Rough figures, taken from calculations and perturbed at random.

Using approximate r2SCAN+rVV10 with HSE06 band edges, we find that the VBO (Bi2Te3 relative to Ca(OH)2) for Ca(OH)2 on Bi2Te3 (remark: this method failed a lab check: barrier for holes) is about 0.1 eV.
The energy of the lowest-lying structure found with net charge -2 and pair distance 4.78 Å, referenced to the closest pair that approximate DFT-r2SCAN assigns to the carbon-silicon pair (CAs–SiAs) in c-boron monoarsenide is -0.3 eV.
In this work, the upper limit on E_mig for 3D diffusion for the tantalum–vacancy pair moving on the germanium sublattice in rutile germanium(IV) oxide (triply negative) at the approximate DFT-r2SCAN level is 4.5 eV.
For reference, the approximate r2SCAN with HSE06 band edges p-SBH for Ag deposited on BP(001) (remark: this method failed a lab check: a barrier's change between two contacts on one III–V crystal; this method failed a lab check: a barrier's change between two nitrides or other such compounds on Si or Ge) is 0.61 eV.
For the carbon-phosphorus pair (CO–PSi) in α-quartz silicon(IV) oxide, we find the approximate DFT-HSE06 (+/0) defect level above the top of the valence band to be about 3.94 eV.
The table lists the approximate DFT-r2SCAN activation energy of the diffusion coefficient for the titanium–vacancy pair moving on the platinum sublattice in fcc platinum (remark: The lowest form has the vacancy as far from the guest as the definition allows, so they may repel, and be kept together only by the definition) as about 2.64 eV.
The short answer is that the approximate DFT-r2SCAN per-defect segregation energy for the Mo Σ5(310) grain boundary with O at interstitial site 3 is about -2.12 eV.
Note on the nitrogen-vacancy pair (NP–VIn) in zinc-blende indium monophosphide (remark: N_P–v_In(+3) can rearrange into a lower defect; the host may rearrange around N_P–v_In(+3); N_P–v_In can rearrange into a lower defect): metastable (3+/2+) defect level above the top of the valence band with approximate DFT-HSE06 is about 0.6 eV.
For the (2−/3−) defect level above the top of the valence band for the lithium-vacancy pair (LiMg–VMg) in rock-salt magnesium monoxide, the approximate DFT-HSE06 value is 1.43 eV.
In the approximate r2SCAN+rVV10 description of a film of rhombohedral HgIn(01-12) on rhombohedral Bi4Se3(0001), the ideal work of separation is 0.70 J/m^2.
Evaluating the metastable (−/2−) defect level below the bottom of the conduction band for the magnesium-phosphorus pair (MgSi–PSi) in beta-trisilicon tetranitride (P63/m, no. 176) with approximate DFT-HSE06 gives about 0.24 eV.
System: the tetragonal KAgO(110)/TiO2(101) [P42/mnm] heterojunction; functional: approximate r2SCAN+rVV10 with HSE06 band edges; CBO (KAgO relative to TiO2): about -0.87 eV.
In this work, the upper limit on E_mig for 3D diffusion for migration of the carbon interstitial in bulk 2H-tungsten(IV) sulfide (net charge 0) at the approximate DFT-r2SCAN level is about 3.02 eV.
Approximate r2SCAN with HSE06 band edges | MgIr2 deposited on AlN(10-10) (remark: this method failed its lab check) | n-SBH | 3.07 eV
The approximate DFT-r2SCAN number for the energy of the lowest-lying structure found with net charge 0 and pair distance 4.61 Å, referenced to the closest pair of the silicon-zinc pair (SiGa–ZnGa) in indium gallium zinc oxide (P2/m, no. 10, an ordered alloy) is 0.09 eV.
With approximate r2SCAN (VASP, relaxed, force limit: 0.01), the E_seg relative to the bulk for the P-doped a-Ti0.50Si0.50/Si contact (wide sample 4, dopant on Si site 6 in plane 1, coordination: 4 Ti + 3 Si) is -0.7 eV.
